Estimates from a network trained on simulations for known or invented materials.

crystal; symmetry; theory; elastic constant C11 [GPa]
Au₅GaSn₄; P4/mmm, no. 123; ML-r2SCAN meta-GGA; 113
Al₆CaGa₂; P4/mmm, no. 123; ML-r2SCAN meta-GGA; 108
OPb₄Se₃; Pm3̄m, no. 221; ML-r²SCAN+rVV10; 114
Bi₃Cu₂SbSc₁₂; P3̄m1, no. 164; ML-r²SCAN+rVV10; 128
Al₂Sc₅; I4/mmm, no. 139; ML-r2SCAN meta-GGA; 110
CuNp₃S₇Si; P6₃, no. 173; ML-r2SCAN meta-GGA; 117
AuHfSr₃; Pm3̄m, no. 221; ML-r2SCAN meta-GGA; 50
C₂Ti₃; P6̄m2, no. 187; ML-r2SCAN meta-GGA; 413